Machine-learning estimates, not calculations

Q: What does ML-estimated r²SCAN+rVV10 give for Pm-3n W(110) on Pm-3m CuAu3(110)?
A: The work per unit area to separate the interface into two free surfaces is 4.11 J m-2.

Q: What does ML-estimated r²SCAN+rVV10 give for the ZnO (112̄0)/Ar (110) interface?
A: The work per unit area to separate the interface into two free surfaces is 0.16 J m-2.

Q: What does ML-estimated r²SCAN+rVV10 give for the RbLuSe₂ (0001)/Pd₃P₂S₈ (0001) interface?
A: The work per unit area to separate the interface into two free surfaces is 0.56 J m-2.

Task: estimate the ML-estimated r²SCAN+rVV10 result for the Al (100)/RbBr (100) interface (remark: this method failed a lab check: work of separation).
Answer: work per unit area to separate the interface into two free surfaces 0.24 J m-2

Task: estimate the ML-estimated r²SCAN+rVV10 result for P-6m2 TaN(10-10) on Imm2 Cu2GeTe3(010).
Answer: work per unit area to separate the interface into two free surfaces 0.48 J m-2

Task: estimate the ML-estimated r²SCAN+rVV10 result for the Ti₃AlC (110)/monoclinic Ga₂O₃ (100) interface (remark: this method failed a lab check: work of separation).
Answer: work per unit area to separate the interface into two free surfaces 2.57 J m-2

Task: estimate the ML-estimated r²SCAN+rVV10 result for the ZrSiO₄ (100) (zircon type)/V (110) interface (remark: this method failed a lab check: a work of adhesion's change between two substrates).
Answer: reversible work per unit area to separate the interface into two free surfaces 1.82 J m-2

Q: What does ML-estimated r²SCAN+rVV10 give for the NbSe₂ (0001)/AlSb (111)B interface (remark: this method failed a lab check: work of separation)?
A: The work per unit area to separate the interface into two free surfaces is 0.5 J m-2.